Estimates for ideal, clean interfaces

When hexagonal Ti2InN(0001) on rhombohedral RbLuSe2(0001) is calculated with ML-r2SCAN+rVV10 (remark: this method failed a lab check: work of separation), the work of separation is 0.4 J/m². We ran ML-r2SCAN+rVV10 on orthorhombic Sr2Nb2O7(010) on cubic ZrOS(100) and found that its work of separation is 1.7 J/m².